Surrogate-model predictions for real and hypothetical materials (not calculations):

[ML-r²SCAN+rVV10] GeSe monolayer contacted by Zn(10-10): unrelaxed work of separation = 0.56 J/m²
[ML-r²SCAN+rVV10] GaSe monolayer contacted by NbN(100): unrelaxed work of separation = 0.91 J/m²
[ML-r²SCAN+rVV10] monolayer GaSe on Td-MoTe2: unrelaxed work of separation = 0.23 J/m²
[ML-r²SCAN+rVV10] monolayer WSi2N4 on Au(111): unrelaxed work of separation = 0.49 J/m²
[ML-r²SCAN+rVV10] GaSe monolayer contacted by Pd(111): unrelaxed work of separation = 1.13 J/m²
[ML-r²SCAN+rVV10] Sb2Te3 monolayer contacted by As(0001): unrelaxed work of separation = 0.29 J/m²
[ML-r²SCAN+rVV10] ZrNCl monolayer contacted by AuIn2(111): unrelaxed work of separation = 0.29 J/m²
[ML-r²SCAN+rVV10] Bi2Se3 monolayer contacted by MoSi2(110): unrelaxed work of separation = 1.21 J/m²